Surrogate-model predictions

At the surrogate r2SCAN+rVV10 level, tetragonal ZrH2 (112) on a tetragonal Mo5Si3 (101) substrate shows a work of separation of 3.4 J/m².

At the surrogate r2SCAN+rVV10 level, tetragonal Ta5Si3 (101) on an orthorhombic K2SO4 (100) substrate (remark: this method failed a lab check: work of separation) shows a work of separation of 0.9 J/m².

At the surrogate r2SCAN+rVV10 level, cubic KCl (100) on a SiC (110) [F-43m] substrate shows a work of separation of 0.7 J/m².

At the surrogate r2SCAN+rVV10 level, hexagonal CdSe (0001)A on a trigonal SrMg2Bi2 (0001) substrate shows a work of separation of 0.7 J/m².

At the surrogate r2SCAN+rVV10 level, cubic NdS (100) on a cubic BaNbO3 (100) substrate shows a work of separation of 2.4 J/m².

At the surrogate r2SCAN+rVV10 level, rhombohedral MgB9N (10-11) on a tetragonal KAgO (110) substrate shows a work of separation of 1.7 J/m².

At the surrogate r2SCAN+rVV10 level, hexagonal Cd (10-10) on a tetragonal AgGaS2 (103) substrate (remark: this method failed a lab check: work of separation) shows a work of separation of 0.9 J/m².

At the surrogate r2SCAN+rVV10 level, Pb (001) on a Nb2C (0001) (anti-CdI2 type) substrate (remark: this method has passed no lab check, and failed one on pairs that react) shows a work of separation of 2.6 J/m².

According to surrogate r2SCAN+rVV10, I-43d Y2C3(110) on R32 Ni3S2(01-12) has a work of separation of 2.7 J/m².

At the surrogate r2SCAN+rVV10 level, P41212 SiO2(001) on Fm-3m CaTe(100) shows a work of separation of 1.1 J/m².

At the surrogate r2SCAN+rVV10 level, hexagonal V2AlC (10-10) on a hexagonal Ru (10-10) substrate shows a work of separation of 3.4 J/m².

According to surrogate r2SCAN+rVV10, cubic FeSi (110) on a cubic DyNiSb (110) substrate has a work of separation of 3 J/m².

At the surrogate r2SCAN+rVV10 level, Sr (001) on a ZrO2 (101) (tetragonal zirconia structure) substrate (remark: this method failed a lab check: a work of adhesion's change between two substrates) shows a work of separation of 0.8 J/m².

At the surrogate r2SCAN+rVV10 level, rhombohedral Ti2O3 (0001) on a tetragonal BaSe3 (100) substrate (remark: this method failed a lab check: work of separation) shows a work of separation of 2.2 J/m².

At the surrogate r2SCAN+rVV10 level, P63/mmc Ru(10-10) on I4/mcm TlInTe2(110) (remark: this method failed a lab check: work of separation) shows a work of separation of 2.5 J/m².

According to surrogate r2SCAN+rVV10, tetragonal ZrAl3 (001) on a rhombohedral CuAlO2 (01-12) substrate (remark: this method failed a lab check: work of separation) has a work of separation of 1.7 J/m².